## CaSc2MnO6 (R3)
ML-DFT-r2SCAN results
hydrostatic piezoelectric strain coefficient (magnitude): 3.21 pC/N

## ZnCaSiS5 (Pmn21)
ML-DFT-r2SCAN results
hydrostatic piezoelectric strain coefficient (magnitude): 4.07 pC/N

## Cs3V5O14 (P31m)
ML-DFT-r2SCAN results
hydrostatic piezoelectric strain coefficient (magnitude): 11.92 pC/N

## CdNaP3O9 (P-6c2)
ML-r2SCAN+U and HSE06 results
hydrostatic piezoelectric strain coefficient (magnitude): 0.16 pC/N

## V2AlTiO6 (P1)
ML-r2SCAN+U and HSE06 results
hydrostatic piezoelectric strain coefficient (magnitude): 2.40 pC/N

## Sr3Fe3NbTi2O14 (P321)
ML-r2SCAN+U and HSE06 results
hydrostatic piezoelectric strain coefficient (magnitude): 0.08 pC/N

## CaNaP (P-62m)
ML-r2SCAN+rVV10 and r2SCAN results
hydrostatic piezoelectric strain coefficient (magnitude): 0.00 pC/N

## Cr4AlCuSe8 (F-43m)
ML-r2SCAN and HSE06 results
hydrostatic piezoelectric strain coefficient (magnitude): 0.00 pC/N

## Sn4Ca3SrO12 (Pm)
ML-DFT-r2SCAN results
hydrostatic piezoelectric strain coefficient (magnitude): 0.24 pC/N

## CrHfSbS6 (P42nm)
ML-r2SCAN+U and PBEsol+U results
hydrostatic piezoelectric strain coefficient (magnitude): 0.76 pC/N

## AgInSiSe4 (I-4)
ML-r2SCAN+rVV10 and r2SCAN results
hydrostatic piezoelectric strain coefficient (magnitude): 0.00 pC/N

## MoBiO4 (Pnc2)
ML-r2SCAN+U and HSE06 results
hydrostatic piezoelectric strain coefficient (magnitude): 26.33 pC/N